ML-r2SCAN+rVV10 gives V2Se4O13 in No. 14 a hole effective mass of 7.1 m_0.
ML-r2SCAN, averaged at 300 K, over all directions gives Hg2WO5 in No. 97 a direction-averaged hole mass of 2.02 m_0.
ML-r2SCAN predicts that Ce2AsPCl2O8 in No. 12 has a hole effective mass of 45 m_0.
ML-r2SCAN predicts that FeO2 in Fdd2 has a hole effective mass of 4.1 m_0.
ML-r2SCAN+rVV10 gives Na4Ag2PdPt2Br24 in No. 140 a hole effective mass of 3.15 m_0.
ML-r2SCAN+U gives Ba2CoB6O12 in No. 148 a hole effective mass of 11.0 m_0.
ML-r2SCAN+U gives RaCr2PaO8 in No. 2 a hole effective mass of 5.7 m_0.
ML-r2SCAN+rVV10 predicts that Ca3La6In2Sb6S24 in No. 2 has a hole effective mass of 2.36 m_0.
ML-r2SCAN gives SrSc2TiS6 in No. 14 a hole effective mass of 0.78 m_0.
ML-HSE06 with spin-orbit coupling where it matters, averaged at 300 K, over all directions gives Be3TeS2 in No. 44 an avg. m_h* at the HSE06 level of 0.46 m_0.
ML-r2SCAN+rVV10 gives As15H in No. 2 a hole effective mass of 0.73 m_0.
ML-r2SCAN predicts that K2LiAsO4 in No. 166 has a hole effective mass of 5.1 m_0.
ML-r2SCAN+U gives Y4CaMn3O12 in P-1 a hole effective mass of 1.15 m_0.
ML-r2SCAN gives LaYH6 in R-3m a hole effective mass of 0.281 m_0.
ML-r2SCAN gives LaF3 in Pnma a hole effective mass of 5.4 m_0.
ML-r2SCAN gives LiBa2GaO4 in No. 154 a hole effective mass of 6.3 m_0.